Surrogate-model predictions

[ML-estimated r²SCAN+rVV10] P42/mnm IrO2(110) on Im-3m V(110): work of interfacial separation = 5.64 J/m2